ML-r²SCAN predicts that the a-ZrO₂/Hf₃Ti interface (remark: a learned potential made the glass; this method failed a lab check) has an effective work function (EWF) of 3.71 eV.
ML-r2SCAN+rVV10 predicts that Pd(111) on Ti2N(110) (anti-rutile structure) (remark: this method failed a lab check) has an interfacial work of separation of 4.38 J/m^2.
ML-r²SCAN gives ZrTi₃Ni₄ in No. 156 a modulus of elasticity in shear of 42.6 GPa.
ML-HSE predicts that BaTa6S8 in R-3 has a predicted bandgap energy of 0.00 eV.